Approximate values: calculated results with some random noise added.

The approximate r2SCAN+rVV10 prediction for the work of separation W_sep of Pm-3m YZn(111) on Fm-3m NdSe(100) is 1.27 J/m^2.
Checked the approximate DFT-HSE06 donor ionization energy (0/1+) for a defect pair of interstitial C and a substitutional Cl impurity at the C site in 4H-SiC (remark: Cl_C–C_i(+1) has rearranged away from the named sites; Cl_C–C_i(0) has rearranged away from the named sites) and got 0.52 eV.
Turning to Te on As's site next to a vacancy of As in CuAu-I ordered InGaAs2 (P-4m2, an ordered alloy), the approximate DFT-HSE06 pair binding energy for neutral defects (isolated defects minus complex) amounts to about -0.4 eV.
The approximate DFT-r2SCAN number for the three-dimensional diffusion barrier (upper limit) of Zr hopping between interstitial positions in GeO2 (No. 152, α-quartz, q=+4) is about 1.19 eV.
The approximate r2SCAN+rVV10 with HSE06 band edges functional places the valence band offset (CuBSe2 relative to Ba3W2O9) for Ba3W2O9(01-12) with a CuBSe2(110) overlayer at 3.59 eV.
Checked the approximate r2SCAN+rVV10 with HSE06 band edges p-type barrier height for the HfSi2(021)/RbSmS2(0001) interface (remark: this method failed a lab check: a barrier's change between two metals on one substrate; 4f levels left out) and got 0.0 eV.
In the case of substitutional Ga on Ge or Si sites at the Si0.5Ge0.5/Si(110) interface (0.6×10¹⁴ cm⁻²) (remark: the alloy is an ordered stand-in), the impurity segregation energy (interface minus bulk Si0.5Ge0.5) from approximate DFT-r2SCAN is 0.0 eV.
The approximate DFT-r2SCAN number for the segregation energy at the most favourable site of Hg in Ta at 450 K is about -0.26 eV.
At the approximate DFT-HSE06 level, the pair binding energy for E_F at the CBM (isolated defects minus complex) for a defect pair of the H interstitial and a substitutional W impurity at the Mo site in 2H-MoS2 is about -0.3 eV.
Our approximate HSE06 with spin–orbit coupling estimate of the valence band offset (MgS relative to ZnSe) for MgS/ZnSe on GaAs(001) is about -1.61 eV.
